Properties predicted by machine learning for possibly hypothetical materials (not calculations):

Ni3Ge on top of ZnO(000-1)
functional: ML-r2SCAN with HSE06 band edges
remark: this method failed a lab check
electron injection barrier: -0.07 eV

ScZn on top of InAlAs2(110)
functional: ML-r2SCAN with HSE06 band edges
remark: this method failed a lab check
electron injection barrier: 0.29 eV